Approximate values from a learned model (not first-principles results)

## (312)-oriented AgSnTi₆ surface in Pm-3
ML-r2SCAN meta-GGA results
work function Φ: 3.70 eV

## Ag₃LiRb₄Te₈Zn₄ in I-4m2
ML-r²SCAN+rVV10 results
predicted band-gap energy: 1.21 eV